crystal & space group & system & method & remark & result \\
\hline
TlOF & P-1 & - & ML-r²SCAN & without LO-TO splitting & top zone-centre optical mode 639 cm⁻¹ \\
FeRb$_3$Cl$_5$ & I422 & - & ML-HSE & - & clamped-ion dielectric permittivity ε(∞) 2.55 \\
CuAgSO$_4$ & I-4 & Cl$_{S}$ defect & ML-r²SCAN with HSE06 band edges & further charges may be stable & donor level (+1/0) above E$_v$ 0.87 eV \\
Si$_3$P$_4$ (100) & P-43m & from the bulk band edges & ML-r²SCAN & - & E$_{vac}$ − E$_{VBM}$ 5.37 eV \\
ZrZn$_5$Pr$_2$ & I4mm & - & ML-r²SCAN & - & E$_f$ -0.29 eV/atom \\
amorphous TiO$_2$–Nb$_2$O$_5$ (73.4 mol% TiO$_2$, 26.6 mol% Nb$_2$O$_5$) & - & - & ML-r²SCAN & a learned potential made the glass & ε$_s$ 28.7 \\
cubic Si(110)/orthorhombic Cs$_2$Se$_3$(110) & - & - & ML-r²SCAN+rVV10 with HSE06 band edges & - & valence band offset of Si with respect to Cs$_2$Se$_3$ 0.21 eV \\
InTl$_3$Se$_4$ & I-42m & V$_{In}$ defect & ML-r²SCAN+rVV10 with HSE06 band edges & further charges may be stable & acceptor level (0/-1) above E$_v$ 0.06 eV \\